Values estimated by a neural network for known or invented materials:

## Ti₆P₂Rh₃S₄ in P4/mbm
ML-r²SCAN results
plasma frequency: 2.56 eV